Si7H12AgBrN2O7S (space group P-1)
functional: ML-r2SCAN+SOC
valence spin splitting coefficient α: 0.0000 eV Å

TlMg2ReN4 (space group P21/m)
functional: ML-DFT-HSE06
estimated least direct gap: 2.99 eV

C13H9ClF3N (space group P21/m)
functional: ML-r2SCAN+rVV10
electron density of states mass: 5.9 m_e

AgCdPO4 (space group P21/c), temp. 300 K
functional: ML-DFT-r2SCAN
four phonon percent of heat carrying phonons scattering: 22.9

InPd3 (space group Pm-3m)
functional: ML-DFT-r2SCAN
interband ε2 (5 eV): 5.37

CaAl4Ni16Ge2 (space group Pnma)
functional: ML-DFT-r2SCAN
elastic constant (C33): 271 GPa

Ba2MnS3 (space group Pnma)
functional: ML-r2SCAN+rVV10
vibrational free energy (50 K): 29.3 meV/atom

KPGeO5 (space group P-1)
functional: ML-DFT-HSE06
estimated least direct gap with spin-orbit coupling: 5.83 eV